Estimates for ideal, clean interfaces

CoGe2(110) (Cmce) grown on BaSnO3(110) (Pm-3m) | estimated r²SCAN+rVV10 (remark: this method failed a lab check: work of separation) | work of separation 1.79 J/m²
TiSi2(021) (Cmcm) grown on Ac(110) (Fm-3m) | estimated r²SCAN+rVV10 | work of separation 2.25 J/m²
Pd3P2S8(0001) (P-3m1) grown on TlErS2(0001) (R-3m) | estimated r²SCAN+rVV10 | work of separation 0.16 J/m²
Fm-3m SrO(100) on R-3m SnSb2Te4(0001) | estimated r²SCAN+rVV10 | work of separation 0.4 J/m²
Cu(111) (Fm-3m) grown on K2SO4(001) (Pnma) | estimated r²SCAN+rVV10 (remark: this method failed a lab check: work of separation) | work of separation 0.32 J/m²
Nb3Ge(111) (Pm-3n) grown on YMg(100) (Pm-3m) | estimated r²SCAN+rVV10 | work of separation 2.84 J/m²
Pm-3m CoGa(111) on Fddd TiSi2(001) | estimated r²SCAN+rVV10 | work of separation 4.2 J/m²
Ti2AlN(0001) (P6_3/mmc) grown on YSi(010) (Cmcm) | estimated r²SCAN+rVV10 | work of separation 2.46 J/m²
V3Ge(111) (Pm-3n) grown on Si(111) (Fd-3m) | estimated r²SCAN+rVV10 (remark: this method failed a lab check: work of separation) | work of separation 4.32 J/m²
Mg2Sn(111) (Fm-3m) grown on InP(100) (F-43m) | estimated r²SCAN+rVV10 | work of separation 1.13 J/m²
HfRu(100) (Pm-3m) grown on NaRhO2(10-14) (R-3m) | estimated r²SCAN+rVV10 (remark: this method failed a lab check: work of separation) | work of separation 4.66 J/m²
Pr2O2S(0001) (P-3m1) grown on Si(111) (Fd-3m) | estimated r²SCAN+rVV10 | work of separation 1.44 J/m²
Pm-3m ScRh3(100) on I4/mmm TiGa3(001) | estimated r²SCAN+rVV10 | work of separation 5.65 J/m²
Cmcm YGe(010) on Fm-3m CaF2(110) | estimated r²SCAN+rVV10 (remark: this method failed a lab check: work of separation) | work of separation 1.12 J/m²
Ni(001) on TiC(110) (rock salt structure) | estimated r²SCAN+rVV10 (remark: this method has passed no lab check, and failed one on pairs that react) | work of separation 4.98 J/m²
CuS2(110) (Pa-3) grown on W2C(010) (Pbcn) | estimated r²SCAN+rVV10 | work of separation 3.36 J/m²